tetragonal RhSrO4 in I41md was studied in ML-r2SCAN+U, where its average interband ε₂ between 800 and 2500 nm equals 11.
monoclinic TaBiO4 in P21/c (at 300 K) was studied in ML-r2SCAN meta-GGA, where its heat-capacity-weighted anharmonic phonon linewidth as a percentage of frequency equals 4.3.
cubic InTiSn2 in Fm-3m was studied in ML-r2SCAN meta-GGA, where its largest phonon DOS gap equals 11 cm⁻¹.
rhombohedral HfIn2Cl6 in R-3 was studied in ML-r2SCAN + SOC, where its conduction-band spin-splitting coefficient α equals 0.000 eV Å.
tetragonal In5Ga4Ba in P4/mmm was studied in ML-r2SCAN meta-GGA, where its LSPR quality factor −ε′/ε″ (λ = 633 nm) equals 0.7.
Within ML-r2SCAN meta-GGA, ErRh6Se8 in R-3 is found to have a DOS at the Fermi level of 0.50 per eV per atom.
monoclinic ZnSr2SbAs in P21/m was studied in ML-r2SCAN+rVV10, where its phonon contribution to the Helmholtz free energy (T = 50 K) equals 21 meV per atom.
Within ML-r2SCAN meta-GGA, orthorhombic PrGeSn in Imma is found to have a ρλ of 20 ×10⁻¹⁶ Ω m².
Within ML-r2SCAN meta-GGA, monoclinic W2O2F3 in C2/c is found to have a centroid of the phonon DOS of 325 cm⁻¹.
Within ML-r2SCAN meta-GGA, hexagonal Ni7C3 in P63mc is found to have a spin polarization of the density of states at the Fermi level of -11 %.
Within ML-r2SCAN meta-GGA, orthorhombic Pt6Pd5Mo in Cmmm is found to have an Im ε_inter at ħω = 5 eV of 4.8.
orthorhombic AuLiF3 in Pmmn was studied in ML-r2SCAN meta-GGA, where its hole eff. mass (c direction) equals 5 m₀.